# Neural-network predictions

With ML-r2SCAN, quasi-harmonic to first order, we obtain for YNiB$_{3}$ in Cmcm a r²SCAN orientation-averaged coefficient of linear thermal expansion at 300 K of 7.5 ppm/K. With ML-r2SCAN meta-GGA, we obtain for Ba$_{2}$Ac$_{2}$Si$_{2}$O$_{9}$ in P2$_{1}$/c a static dielectric constant ε$_{0}$ of 16.2. With ML-r2SCAN+rVV10, we obtain for a-(Nb$_{2}$O$_{5}$)$_{0.429}$(TiO$_{2}$)$_{0.571}$ (remark: a learned potential made the glass) a formation energy of -3.01 eV per atom. Calculations on Cu$_{4}$Rh$_{3}$Sn (0 0 1) in P4/mmm with ML-RPBE yield an E$_{ad}$ of N using RPBE of 0.44 eV. Calculations on amorphous Sc76La12Si12 oxide with ML-r2SCAN with HSE06's shift (remark: a learned potential made the glass; this method failed a lab check) yield an estimated E$_{Tauc}$ of 5.55 eV. Calculations on Ta2CaPd4Cu in R-3m with ML-r2SCAN meta-GGA yield a ΔE$_{f}$ of -0.32 eV per atom. Calculations on Be$_{6}$H$_{10}$HgO$_{2}$ in Cm with ML-r2SCAN+rVV10 yield an estimated band gap of 3.40 eV. Calculations on a dilute solid solution of copper in Ru in P6$_{3}$/mmc with ML-r2SCAN meta-GGA yield a solution energy E$_{sol}$ (elemental solute reference) of 0.90 eV. With ML-RPBE, we obtain for TiGe$_{2}$Te$_{4}$ (0 0 1) in C2/m a DFT-RPBE OH adsorption energy of 0.68 eV. Calculations on a-(SiO$_{2}$)$_{0.63}$(ZrO$_{2}$)$_{0.22}$(CaO)$_{0.15}$ with ML-r2SCAN with HSE06's shift (remark: a learned potential made the glass; this method failed a lab check) yield an estimated E$_{Tauc}$ of 5.89 eV. Calculations on a-(Al$_{2}$O$_{3}$)$_{0.409}$(SnO$_{2}$)$_{0.485}$(Ga$_{2}$O$_{3}$)$_{0.106}$ with ML-r2SCAN+rVV10 (remark: a learned potential made the glass) yield a modulus of elasticity in tension of 148 GPa. With ML-r2SCAN+rVV10, we obtain for Ti-terminated Ti$_{3}$AlC$_{2}$(0001) with a Ni(001) overlayer (remark: this method failed a lab check) an interfacial work of separation of 5.44 J/m². With ML-GW (G₀W₀@r2SCAN), we obtain for ScMo(BO$_{3}$)$_{2}$ in C2/c an estimated band gap of 3.69 eV. With ML-r2SCAN meta-GGA, we obtain for the (21-30) surface of TiTa4Mo6 in P63cm a γ$_{surf}$ of 3.04 J/m². With ML-r2SCAN+rVV10, we obtain for double-layer SrB$_{2}$S$_{6}$ (remark: this method failed a lab check) a work of adhesion of 0.344 J/m². With ML-r2SCAN+rVV10, we obtain for Al-terminated Ti$_{2}$AlC(0001) with a Re(0001) overlayer (remark: this method failed a lab check) an interfacial work of separation of 4.24 J/m².